ML-r2SCAN+rVV10 predicts that amorphous Si0.67Al0.33O1.06N0.52 (remark: a learned potential made the glass) has a mass density (ρ) of 2.8 g/cm3.

ML-DFT (r2SCAN) gives a tetragonal Hf5NiRh2(112) slab (P-4m2, No. 115) a work function of 3.8 eV.

ML-DFT (r2SCAN) predicts that orthorhombic TiNi2 (Cmce, No. 64) has a mean linear CTE at room temperature of 11 ppm/K.

ML-DFT (r2SCAN) gives the amorphous ZrO2–ScPt interface (remark: a learned potential made the glass) an unrelaxed work of separation of 3.3 J/m².